Estimates, from a fitted model

# ML-estimated highest phonon frequency [cm-1]; ML-estimated enthalpy of formation ΔH_f [eV per atom]; ML-estimated bulk modulus [GPa]; ML-estimated mean atomic volume [Å³]
Cu2Dy2O5, 678 -2.53 120 13.2
PH3 (R-3), 2842 0.02 4.62 13.8
C2IrNa2, 1737 0.06 56 17.7
Br9Cs4GeLa, 193 -1.85 13.5 40
MnO6Pb2Re, 693 -1.61 113 13.3
HoSbS (Pnma), 269 -1.59 79 23
chromium selenide bromide, 294 -0.86 19.3 23
Sr0.94Mg0.06CO3, 1578 -2.55 63 12.6
Hg0.92Cd0.08S, 323 -0.29 46.0 25
diphosphorus trisulfide, 557 -0.25 13.7 23
LuSi12, 479 -0.07 93 18.7
H3Tl, 1855 0.32 19.0 14.6
GaP2, 443 -0.36 71 18.9
Ba3Ir2O7, 649 -2.07 122 15.3
CuHo2Y, 158 -0.19 47.3 27
CO2Sr, 1545 -2.27 57 14.6
NbSi3Y, 440 -0.73 132 17.2
RhSSn4, 256 -0.40 85 22
K3V2Br9 (P63/mmc), 277 -1.53 14.2 30
CsBr0.5F0.5, 151 -2.47 19.3 34
CaOsPb2O6, 749 -1.63 109 13.9
Ba3HoFeO6, 625 -2.96 104 16.7
BiI3O2Sn2, 514 -0.92 26.6 29
I3KMn, 185 -1.16 14.7 37